## double-layer AgIO3
ML-r²SCAN+rVV10 results
remark: this method failed a lab check
interlayer separation energy: 0.74 J m⁻²

## Cs4Te3SeS2 (space group Pm), (001) surface, from the bulk band edges
ML-HSE06 hybrid DFT results
ionization energy: 4.0 eV

## YCu5 on AlN(10-10)
ML-r2SCAN meta-GGA results
interfacial energy: 1.4 J m⁻²

## GaO2/GaSb
ML-r²SCAN with hybrid band edges results
remark: a learned potential made the glass; this method failed a lab check
electron barrier height: 0.2 eV

## Hf9In3As4 (space group F-43m)
ML-DFT (PBEsol) results
room-temperature resistivity: 154 μΩ·cm

## (102) Sc4Mg3Ni surface (space group P4/mmm)
ML-r2SCAN meta-GGA results
work function Φ: 3.5 eV

## Zn5Se4S (space group Imm2)
ML-r²SCAN and r²SCAN+rVV10 results
static dielectric constant κ: 9

## NbMoInB2 (space group Pmmn)
ML-r²SCAN+rVV10 results
bulk elastic modulus: 163 GPa